Estimated by a model fitted to DFT

Task: estimate the estimated HSE06 result for gallium substituting for germanium next to scandium substituting for germanium (Ga_Ge–Sc_Ge) in rutile germanium dioxide.
Answer: binding energy (positive if they attract) (Ga_Ge(-1) + Sc_Ge(0) → Ga_Ge–Sc_Ge(-1)) 0.24 eV

Q: What does ML-estimated HSE06 give for Cd on In's site next to a vacancy of Ga in InGaZnO4 (space group P2/m) (an ordered alloy)?
A: The binding energy (positive if they attract) (between neutral defects) is 0.7 eV.

Task: estimate the surrogate HSE06 result for indium substituting for gallium next to a nitrogen vacancy (In_Ga–V_N) in hexagonal gallium nitride.
Answer: binding energy (positive if they attract) (In_Ga(0) + v_N(+1) → In_Ga–v_N(+1)) 0.57 eV

Q: What does estimated HSE06 give for Mo on Sn's site next to Sr on Sn's site in rutile SnO2 (space group P42/mnm)?
A: The binding energy (positive if they attract) (between neutral defects) is 4.77 eV.

Task: estimate the ML-HSE06 result for F on O's site next to Ga on Ti's site in tetragonal SrTiO3 (space group I4/mcm).
Answer: binding energy (positive if they attract) (between neutral defects) 3.12 eV

Task: estimate the surrogate HSE06 result for Hf on C's site next to a vacancy of C in C (space group Fd-3m).
Answer: binding energy (positive if they attract) (Fermi level at the conduction band's bottom) 9.76 eV

Q: What does estimated HSE06 give for the manganese interstitial next to the sodium interstitial (Mn_i–Na_i) in hafnon (hafnium silicate)?
A: The binding energy (positive if they attract) (Fermi level at mid-gap) is -0.15 eV.

Task: estimate the ML-HSE06 result for interstitial Cu next to interstitial Li in monoclinic HfO2 (space group P21/c).
Answer: binding energy (positive if they attract) (Fermi level at the conduction band's bottom) 0.32 eV

Task: estimate the ML-estimated HSE06 result for P on La's site next to Sc on La's site in rhombohedral LaAlO3 (space group R-3c).
Answer: binding energy (positive if they attract) (P_La(+2) + Sc_La(+1) → P_La–Sc_La(+3)) 0.32 eV

Task: estimate the estimated HSE06 result for N on C's site next to Ti on C's site in 4H-SiC (space group P63mc).
Answer: binding energy (positive if they attract) (between neutral defects) 0.82 eV

Q: What does ML-estimated HSE06 give for a silicon vacancy next to an oxygen interstitial (V_Si–O_i) in sinoite (disilicon dinitride oxide)?
A: The binding energy (positive if they attract) (v_Si(-3) + O_i(-2) → v_Si–O_i(-5)) is -1.39 eV.

Task: estimate the ML-predicted HSE06 result for phosphorus substituting for silicon next to the beryllium interstitial (P_Si–Be_i) in α-quartz silica.
Answer: binding energy (positive if they attract) (P_Si(+1) + Be_i(+2) → P_Si–Be_i(+3)) -2.08 eV

Task: estimate the ML-HSE06 result for magnesium substituting for gallium next to scandium substituting for gallium (Mg_Ga–Sc_Ga) in beta-gallium oxide (space group C2/m).
Answer: binding energy (positive if they attract) (Fermi level at the conduction band's bottom) 0.04 eV

Q: What does ML-predicted HSE06 give for the cobalt interstitial next to the nickel interstitial (Co_i–Ni_i) in zinc-blende gallium arsenide?
A: The binding energy (positive if they attract) (between neutral defects) is 0.16 eV.

Task: estimate the surrogate HSE06 result for silicon substituting for yttrium next to the potassium interstitial (Si_Y–K_i) in bixbyite yttrium oxide.
Answer: binding energy (positive if they attract) (Si_Y(+2) + K_i(+1) → Si_Y–K_i(+3)) 0.2 eV

Task: estimate the surrogate HSE06 result for a substitutional zinc atom next to the nickel interstitial (Zn_Ge–Ni_i) in diamond-cubic germanium (space group Fd-3m).
Answer: binding energy (positive if they attract) (Zn_Ge(-2) + Ni_i(0) + 2 h⁺ → Zn_Ge–Ni_i(0)) 0.74 eV

Q: What does ML-predicted HSE06 give for the chlorine interstitial next to the sodium interstitial (Cl_i–Na_i) in c-silicon?
A: The binding energy (positive if they attract) (Cl_i(0) + Na_i(+1) + e⁻ → Cl_i–Na_i(0)) is 0.6 eV.

Q: What does ML-predicted HSE06 give for Ga on Al's site next to La on Al's site in wurtzite AlN (space group P63mc)?
A: The binding energy (positive if they attract) (Ga_Al(0) + La_Al(+2) → Ga_Al–La_Al(+2)) is 0.05 eV.

Q: What does ML-HSE06 give for aluminum substituting for magnesium next to zinc substituting for magnesium (Al_Mg–Zn_Mg) in magnesium oxide (space group Fm-3m)?
A: The binding energy (positive if they attract) (between neutral defects) is 0.72 eV.

Task: estimate the estimated HSE06 result for tantalum substituting for gallium next to a gallium vacancy (Ta_Ga–V_Ga) in 3C-gallium phosphide.
Answer: binding energy (positive if they attract) (Ta_Ga(+2) + v_Ga(-1) → Ta_Ga–v_Ga(+1)) 1.12 eV

Q: What does ML-estimated HSE06 give for sulfur substituting for silicon next to the beryllium interstitial (S_Si–Be_i) in zinc-blende Si0.5Ge0.5 (space group F-43m) (ordered alloy structure)?
A: The binding energy (positive if they attract) (between neutral defects) is 0.77 eV.

Q: What does ML-estimated HSE06 give for zinc substituting for scandium next to the sodium interstitial (Zn_Sc–Na_i) in cubic scandium oxide (space group Ia-3)?
A: The binding energy (positive if they attract) (Zn_Sc(0) + Na_i(+1) → Zn_Sc–Na_i(+1)) is 0.55 eV.

Task: estimate the ML-predicted HSE06 result for calcium substituting for cerium next to scandium substituting for cerium (Ca_Ce–Sc_Ce) in fluorite ceria.
Answer: binding energy (positive if they attract) (between neutral defects) 0.99 eV

Q: What does ML-estimated HSE06 give for hafnium substituting for copper next to a copper vacancy (Hf_Cu–V_Cu) in cuprite (cuprous oxide)?
A: The binding energy (positive if they attract) (between neutral defects) is 2.35 eV.